All results below come from a machine-learned surrogate that estimates what the named method would give; none is a calculation or measurement. Some random noise has been added.

System: Mg on B's site next to S on N's site in BN (F-43m); functional: estimated HSE; binding energy (positive if they attract) (between neutral defects): about 4.1 eV.
As for a pair made of a Sb-for-O substitution and a Re-for-Al substitution in theta-Al₂O₃, the binding energy E_b for neutral pair from neutral constituents (energy released on pairing) with estimated HSE comes out at about 0.4 eV.
For reference, the estimated HSE binding energy (neutral defects, energy cost of separating the pair) for Sb on Zr's site next to interstitial Cr in monoclinic ZrO2 (P21/c) is about 0.88 eV.
For the complex formed by In substituting for Zr and a Zr vacancy in monoclinic HfZrO4 (Pc, #7, an ordered alloy), we find the estimated HSE E_b (neutral defects, isolated defects minus complex) to be -0.2 eV.
Applied to tin replacing zinc neighboring iron in an interstitial position in zinc-blende ZnS, estimated HSE gives the binding energy (isolated defects minus complex) for neutral pair from neutral constituents as 1.4 eV.
Going by estimated HSE, the E_bind (energy released on pairing) for neutral defects for interstitial Cu next to interstitial F in monoclinic ZrO2 (P21/c) should be 3.7 eV.
The predicted binding energy (positive if they attract) (between neutral defects) for Se on P's site next to interstitial Li in zinc-blende InP (F-43m), using estimated HSE, is about 0.05 eV.
Within estimated HSE, the pairing energy for neutral pair from neutral constituents (isolated defects minus complex) for the oxygen–titanium complex (O_i–Ti_Si) in 3C-silicon carbide comes to about 1.1 eV.
The predicted pair binding energy (positive means attraction) for neutral pair from neutral constituents for palladium in an interstitial position paired with tantalum in an interstitial position (Pd_{i}–Ta_{i}) in rutile O2Sn (P42/mnm, #136), using estimated HSE, is 1.39 eV.
